ML-DFT-r2SCAN predicts that a neutral missing Ir atom in tetragonal SrIr2F8 (I422, no. 97) (Ir-rich) has an energy of formation of 0.9 eV. ML-DFT-r2SCAN predicts that the (130) surface of orthorhombic CaRu2SiC (Cmcm, no. 63) has a workfunction of 4.0 eV. ML-DFT-r2SCAN gives the interface between Ti3Ga and InAlP2(001) an interfacial energy of -0.4 J m-2. ML-DFT-r2SCAN gives the (211) surface of tetragonal Sc12SiN12 (I4mm, no. 107) a surface energy of 1.7 J m-2. ML-DD-RSH-CAM predicts that P on Ga's site in Ga2PAs (P-4m2) (remark: further charges may be stable) has a trap level Et − Ev (+1/0) of 1.1 eV. ML-DFT-r2SCAN predicts that Ti3Ni on amorphous HfO2 (remark: a learned potential made the glass; this method failed a lab check) has an eWF of 3.6 eV. ML-DFT-r2SCAN predicts that a-Si0.58Ti0.22P0.2O2.1 (remark: a learned potential made the glass) has a dielectric constant κ (static) of 5.7. ML-r2SCAN+rVV10 gives a-Al0.48Nb0.25H0.2N0.07 (ρ = 2.408 g/cm³) (remark: a learned potential made the glass) a Young's modulus of 152 GPa. ML-DFT-r2SCAN gives tetragonal ThGa2B2N (I4/mmm, no. 139) an intraband plasma frequency of 4.8 eV. ML-DFT-r2SCAN gives a Cr3Ca gate electrode on Al2O3 (remark: a learned potential made the glass) a W_sep (unrelaxed) of 2.4 J m-2. ML-r2SCAN+rVV10 gives triclinic Mo3H19NNa2O12P2 (P-1, no. 2) a CBM effective mass of 13 m₀. ML-r2SCAN and r2SCAN+rVV10 gives YNiBi (P42/m) an electronic contribution to the dielectric constant of 20.